Machine-learning estimates, not calculations

[ML-estimated r²SCAN+rVV10] PrH2(110)/Nb3S4(10-10) interface: W_sep = 1.6 J/m^2
[ML-estimated r²SCAN+rVV10] Y(0001)/B-terminated MoB2(0001) stack (remark: this method has passed no lab check, and failed one on pairs that react): W_sep = 4.5 J/m^2
[ML-estimated r²SCAN+rVV10] TaAs(101)/Na(100) interface: W_sep = 1.5 J/m^2
[ML-estimated r²SCAN+rVV10] FePt(001)/Na(100) interface: W_sep = 1.8 J/m^2
[ML-estimated r²SCAN+rVV10] Pm-3n Mo3Ge(110) on Aea2 Si2CN4(100) (remark: this method failed a lab check: work of separation): W_sep = 2.4 J/m^2
[ML-estimated r²SCAN+rVV10] Pd2Ge(10-10)/AgYTe2(100) interface (remark: this method failed a lab check: work of separation): W_sep = 1.3 J/m^2
[ML-estimated r²SCAN+rVV10] YGe(111)/CaF2(110) interface (remark: this method failed a lab check: work of separation): W_sep = 0.8 J/m^2
[ML-estimated r²SCAN+rVV10] BaS3(100)/RbTbSe2(11-20) interface: W_sep = 0.6 J/m^2
[ML-estimated r²SCAN+rVV10] YPo(100)/PbCl2(100) interface (remark: this method failed a lab check: work of separation): W_sep = 0.5 J/m^2
[ML-estimated r²SCAN+rVV10] Zn(0001)/WO2(111) stack (remark: this method has passed no lab check, and failed one on pairs that react): W_sep = 0.9 J/m^2
[ML-estimated r²SCAN+rVV10] P42/mnm IrO2(100) on I4/mcm Nb5Ge3(110): W_sep = 4.7 J/m^2
[ML-estimated r²SCAN+rVV10] P6/mmm VB2(10-11) on Pm-3m KMgF3(100) (remark: this method failed a lab check: work of separation): W_sep = 0.6 J/m^2
[ML-estimated r²SCAN+rVV10] Pm-3n Nb3Te(111) on Fm-3m SrF2(111) (remark: this method failed a lab check: work of separation): W_sep = 1.3 J/m^2
[ML-estimated r²SCAN+rVV10] I-42m Zr3GeO8(001) on Fd-3m Lu2Ti2O7(100): W_sep = 1.9 J/m^2
[ML-estimated r²SCAN+rVV10] Fm-3m Fe3Si(100) on Fm-3m Co2MnGa(110): W_sep = 4.5 J/m^2
[ML-estimated r²SCAN+rVV10] Sr2Nb5O9(001)/LuMg(100) interface: W_sep = 2.4 J/m^2
[ML-estimated r²SCAN+rVV10] Pm-3m RuAl(110) on I-42d AgAlTe2(101) (remark: this method failed a lab check: work of separation): W_sep = 1.7 J/m^2
[ML-estimated r²SCAN+rVV10] TiIr3(110)/Hf5Ge3(10-10) interface: W_sep = 5.7 J/m^2
[ML-estimated r²SCAN+rVV10] P6/mmm HfB2(11-20) on Pnma PdGe(111): W_sep = 3.3 J/m^2
[ML-estimated r²SCAN+rVV10] V5Si3(100)/Ti2InN(10-10) interface: W_sep = 2.4 J/m^2
[ML-estimated r²SCAN+rVV10] YPt2(111)/NbTe2(20-1) interface: W_sep = 1.8 J/m^2
[ML-estimated r²SCAN+rVV10] TaGe2(0001)/Sb(0001) interface: W_sep = 1.2 J/m^2
[ML-estimated r²SCAN+rVV10] NbGa3(112)/IrSi(011) interface: W_sep = 3 J/m^2
[ML-estimated r²SCAN+rVV10] HoAs(100)/CaS(100) interface (remark: this method failed a lab check: work of separation): W_sep = 1.4 J/m^2